Estimates for ideal, clean interfaces

ML-r2SCAN+rVV10 predicts that Fm-3m TaN(100) on P6222 CrSi2(10-10) (remark: this method failed a lab check: work of separation) has an ideal work of separation (W_sep) of 3.17 J m⁻².
ML-r2SCAN+rVV10 predicts that P-3m1 Ta2C(01-11) on I-42d CuBSe2(110) (remark: this method failed a lab check: work of separation) has an ideal work of separation (W_sep) of 1.95 J m⁻².
ML-r2SCAN+rVV10 gives a film of monoclinic Ga₂O₃(100) on Li₂PdO₂(001) an ideal work of separation (W_sep) of 1.09 J m⁻².
ML-r2SCAN+rVV10 predicts that a film of TaTe₂(201̄) on NbRh₃(111) has an ideal work of separation (W_sep) of 1.82 J m⁻².
ML-r2SCAN+rVV10 gives a film of NbSi₂(101̄0) on Nb₂GaC(0001) an ideal work of separation (W_sep) of 4.34 J m⁻².
ML-r2SCAN+rVV10 gives a film of Ni₃N(0001) on hexagonal C(0001) an ideal work of separation (W_sep) of 0.45 J m⁻².
ML-r2SCAN+rVV10 gives Fm-3m Rh2P(110) on P4/mcc TaTe4(110) an ideal work of separation (W_sep) of 1.35 J m⁻².
ML-r2SCAN+rVV10 predicts that Pm-3m NbO(110) on R-3m CuInO2(01-12) (remark: this method failed a lab check: work of separation) has an ideal work of separation (W_sep) of 1.77 J m⁻².
ML-r2SCAN+rVV10 predicts that a film of Tc(101̄0) on Bi₂GeO₅(100) (remark: this method failed a lab check: work of separation) has an ideal work of separation (W_sep) of 2.47 J m⁻².
ML-r2SCAN+rVV10 gives a film of ScSb(100) on LiI(100) (remark: this method failed a lab check: work of separation) an ideal work of separation (W_sep) of 0.65 J m⁻².
ML-r2SCAN+rVV10 predicts that a film of WB₂(0001) on W₂C(010) has an ideal work of separation (W_sep) of 5.88 J m⁻².
ML-r2SCAN+rVV10 predicts that a film of ScPtSb(100) on LiF(100) has an ideal work of separation (W_sep) of 0.32 J m⁻².
ML-r2SCAN+rVV10 gives a film of SrMnO₃(100) on NaCl(100) an ideal work of separation (W_sep) of 1.06 J m⁻².
ML-r2SCAN+rVV10 gives a film of Zr₂Si(001) on ThTe(111) an ideal work of separation (W_sep) of 2.32 J m⁻².
ML-r2SCAN+rVV10 gives a film of Tl(0001) on Ba₄Ta₂O₉(0001) (remark: this method failed a lab check: work of separation) an ideal work of separation (W_sep) of 0.68 J m⁻².
ML-r2SCAN+rVV10 predicts that a film of TiRe(100) on MnO(100) (remark: this method failed a lab check: work of separation) has an ideal work of separation (W_sep) of 3.54 J m⁻².
ML-r2SCAN+rVV10 predicts that a film of Ti(101̄0) on ThOSe(001) (remark: this method failed a lab check: work of separation) has an ideal work of separation (W_sep) of 1.88 J m⁻².
ML-r2SCAN+rVV10 predicts that P63/m Ti3Se4(10-10) on Pm-3n V3Sb(110) has an ideal work of separation (W_sep) of 2.93 J m⁻².
ML-r2SCAN+rVV10 predicts that Fm-3m InTe(111) on Fm-3m Cu(110) has an ideal work of separation (W_sep) of 1.66 J m⁻².
ML-r2SCAN+rVV10 gives Be(0001)/MgB-terminated aluminium diboride-structured MgB₂(101̄4) (remark: this method has passed no lab check, and failed one on pairs that react) a separation work of 2.41 J m⁻².
ML-r2SCAN+rVV10 predicts that a film of hexagonal NbN(101̄2) on Mo₃B₂(110) has an ideal work of separation (W_sep) of 4.71 J m⁻².
ML-r2SCAN+rVV10 gives R-3c RhF3(01-12) on R-3c GaF3(01-12) an ideal work of separation (W_sep) of 2.09 J m⁻².
ML-r2SCAN+rVV10 gives a film of β-Co(110) on RbLuSe₂(101̄4) (remark: this method failed a lab check: work of separation) an ideal work of separation (W_sep) of 1.01 J m⁻².
ML-r2SCAN+rVV10 gives I4/mmm Y2BiO2(103) on F-43m GaAs(110) (remark: this method failed a lab check: work of separation) an ideal work of separation (W_sep) of 0.75 J m⁻².